Estimated by a model fitted to DFT

Calculations on a film of Ta2B(101) on Ta2AlC(0001) with ML-r2SCAN+rVV10 yield a work per unit area to separate the interface into two free surfaces of 5 J m⁻².

With ML-r2SCAN+rVV10, we obtain for Fm-3m Li2Te(111) on P-3m1 Ho2O2Se(0001) a work per unit area to separate the interface into two free surfaces of 0.5 J m⁻².

With ML-r2SCAN+rVV10, we obtain for a film of Ru2Si(010) on DyH2(110) a work per unit area to separate the interface into two free surfaces of 2.6 J m⁻².

Calculations on a film of YNi2(110) on Fe3C(010) with ML-r2SCAN+rVV10 yield a work per unit area to separate the interface into two free surfaces of 4 J m⁻².

With ML-r2SCAN+rVV10, we obtain for a film of ScPt3(100) on VP(10-10) a work per unit area to separate the interface into two free surfaces of 3.4 J m⁻².

With ML-r2SCAN+rVV10, we obtain for a film of Hf3Te2(001) on TiSi2(010) [Cmcm] a work per unit area to separate the interface into two free surfaces of 1.5 J m⁻².

Calculations on a film of Zr3Te(100) on LaPb3(100) with ML-r2SCAN+rVV10 yield a work per unit area to separate the interface into two free surfaces of 1.8 J m⁻².

With ML-r2SCAN+rVV10, we obtain for a film of LaCuO3(10-14) on YNiSb(110) (remark: this method failed a lab check: work of separation) a work per unit area to separate the interface into two free surfaces of 3.2 J m⁻².